Calculated results with some random noise added

compound; space group; case; method; remark; result
wurtzite ZnO; -; Sn atom occupying a Zn site; approximate HSE06; at or just beyond a band edge in HSE06; distance of the +1/0 level below the conduction band -0.4 eV
Hf0.5Zr0.5O2 in hafnia's polar orthorhombic form, with Hf and Zr in alternate (001) planes; -; substitutional nitrogen on the oxygen sublattice paired with nitrogen replacing an oxygen atom; approximate HSE06; -; complex binding energy for total charge -2 -0.68 eV
4H-SiC; P63mc; H at an interstitial site next to the C vacancy; approximate HSE06; -; binding energy (positive if they attract) (v_C(0) + H_i(-1) → v_C–H_i(-1)) 1.4 eV
α-quartz SiO2; -; S on O's site next to interstitial K; approximate HSE06; "S_O–K_i(+2) is lower with its parts further apart; S_O–K_i(+1) is lower with its parts further apart"; location of ε(+2/+1) above the valence band edge 0.64 eV